Compound  Symmetry  Theory  Elastic constant (C11) [GPa]
lanthanum oxyselenide  I4/mmm, No. 139  ML-r²SCAN  167
CaP$_2$Se$_6$  P-1, No. 2  ML-r2SCAN+rVV10 and r2SCAN  37
C$_{14}$H$_{20}$N$_2$NaO$_2$P  Cc, No. 9  ML-r2SCAN+rVV10  18
MnTaUO6  P42nm  ML-r2SCAN+U  220
LaRu$_{12}$Ga$_6$  R-3m, No. 166  ML-r²SCAN  301
Ba$_5$Ti$_4$MoO$_{15}$  Cmmm, No. 65  ML-r2SCAN+U  323
La6Bi2MoSe2S6  C2/m  ML-r2SCAN+rVV10  99
Sr2Si5Nb3  P-4m2  ML-r²SCAN  177